Surrogate-model predictions

Compound; Symmetry; Case; Theory; Remark; Result
rock-salt MgO; -; Sb_Mg substitutional defect and one N atom in place of a host O atom side by side; surrogate HSE06; shallow levels aren't counted; ε(+2/+1) above the valence band maximum 3.62 eV
monoclinic HfO2; -; N substituting for O paired with the Li_Hf substitutional defect at nearest-neighbour distance; estimated HSE06; -; binding energy (Fermi level at the conduction band's bottom) -1.05 eV
θ-Al2O3; -; nearest-neighbor pair of a Na atom at an interstitial site and a K_Al substitution; ML-HSE06; shallow levels aren't counted; +2/+1 level, VBM-referenced 0.17 eV
HfSiO4; I41/amd; diffusing Se interstitials carrying total charge 0, zircon-type; estimated r2SCAN; -; activation energy for migration 0.49 eV
GaP; -; diffusing B interstitials with charge 0, zinc-blende; ML-r2SCAN; -; hopping barrier for long-range diffusion 0.91 eV
zinc-blende SiGe; -; substitutional In on the Ge site paired with Sn occupying one Ge site at nearest-neighbour distance, an ordered alloy; estimated HSE06; -; complex binding energy, In_Ge(-1) + Sn_Ge(0) → In_Ge–Sn_Ge(-1) -0.02 eV
InP; F-43m; +1 state of interstitial Ge atoms, zinc-blende; estimated r2SCAN; -; kinetic barrier to long-range diffusion 0.96 eV
beta-Si3N4; P63/m; As_N-Ga_Si complex; ML-predicted HSE06; -; fixed-charge binding energy for As_N(+2) + Ga_Si(0) + h⁺ → As_N–Ga_Si(+3) 2.28 eV
4H-carborundum; P63mc, no. 186; complex formed by a substitutional Ga impurity at the Si site and a substitutional vanadium impurity at the C site; ML-HSE06; -; complex binding energy (energy cost of separating the pair) for Ga_Si′ + vanadium_C^•• ⇌ (Ga_Si–vanadium_C)^• 1.67 eV
bixbyite Y2O3; -; Nb on Y's site next to Si on Y's site; ML-estimated HSE06; -; association energy for Nb_Y(0) + Si_Y(+1) → Nb_Y–Si_Y(+1) 0.54 eV
hexagonal GaN; -; Li interstitial beside Si at a N site; ML-HSE06; shallow levels aren't counted; +4/+2 charge-state transition energy above the VBM 0.05 eV
HfZrO4; Pc; Ag_Zr-Ta_Hf pair, an ordered alloy; ML-estimated HSE06; -; binding energy at E_F = the conduction band's bottom -0.96 eV
antiferrodistortive SrTiO3; -; C_Sr substitutional defect next to the Ti vacancy; ML-HSE06; -; fixed-charge binding energy (q = +2) 0.64 eV
GeO2; -; interstitial P [+1], α-quartz; ML-predicted HSE06; -; migration barrier 1.47 eV
ZnO; -; Zn-site In with an adjacent Zn vacancy [-1], wurtzite; ML-estimated HSE06; -; migration barrier 1.26 eV
zinc-blende AlAs; -; nearest-neighbor pair of oxygen in place of one arsenic atom and cadmium at an aluminum site; ML-estimated HSE06; shallow levels aren't counted; 0/-2 level relative to the VBM 1.81 eV